Learned estimates of DFT results for materials that may not exist (not first-principles results)

F-43m AlP(100) on Pbcn BiVO4(010) was studied in ML-r2SCAN+rVV10 (remark: this method failed a lab check), where its work of separation equals 1.5 J/m². Within ML-r2SCAN+rVV10, orthorhombic PtSi(100) on top of monoclinic Al2O3(100) (remark: this method failed a lab check) is found to have a work of separation of 0.7 J/m². cubic ZrIr3(100) on top of hexagonal WC(10-11) was studied in ML-r2SCAN+rVV10 (remark: this method failed a lab check), where its work of separation equals 5.8 J/m². Within ML-r2SCAN+rVV10, tetragonal K2PdCl4(111) on top of cubic PbF2(110) (remark: this method failed a lab check) is found to have a work of separation of 0.3 J/m². trigonal PtSe2(0001) on top of AlGaO3(10-12) [P63/mmc] was studied in ML-r2SCAN+rVV10 (remark: this method failed a lab check), where its work of separation equals 0.3 J/m². Within ML-r2SCAN+rVV10, SiC(111)B [F-43m] on top of tetragonal PbTiO3(100) (remark: this method failed a lab check) is found to have a work of separation of 2.7 J/m². Within ML-r2SCAN+rVV10, cubic ZnTe(110) on top of monoclinic YTaO4(11-1), lattice match 3 (remark: this method failed a lab check) is found to have a work of separation of 0.4 J/m². trigonal BaMg2As2(0001) on top of tetragonal Bi2O2Se(103) was studied in ML-r2SCAN+rVV10 (remark: this method failed a lab check), where its work of separation equals 1.1 J/m². fcc Cu(100) on top of cubic MgAg(100) was studied in ML-r2SCAN+rVV10 (remark: this method failed a lab check), where its work of separation equals 2.5 J/m². P21/c La2SiO5(100) on P42/ncm AuBr(001) was studied in ML-r2SCAN+rVV10 (remark: this method failed a lab check), where its work of separation equals 0.3 J/m². Within ML-r2SCAN+rVV10, ε-Ni3N(0001) on top of CdI2-type PdTe2(0001) (remark: this method failed a lab check) is found to have a work of separation of 2.3 J/m². Within ML-r2SCAN+rVV10, hexagonal Si3N4(10-10) on top of tetragonal CuInS2(101) (remark: this method failed a lab check) is found to have a work of separation of 1.4 J/m². tetragonal HfSiS(001) on top of tetragonal Ba2PbO4(112) was studied in ML-r2SCAN+rVV10 (remark: this method failed a lab check), where its work of separation equals 1.0 J/m². Within ML-r2SCAN+rVV10, P21/m MoTe2(001) on R3c LiTaS3(11-20) (remark: this method failed a lab check) is found to have a work of separation of 0.3 J/m². Within ML-r2SCAN+rVV10, Ia-3 Y2O3(110) on P63/mmc BN(0001) (remark: this method failed a lab check) is found to have a work of separation of 0.4 J/m². Within ML-r2SCAN+rVV10, cubic Fe(100) on top of zinc-blende BN(110) (remark: this method failed a lab check) is found to have a work of separation of 2.1 J/m².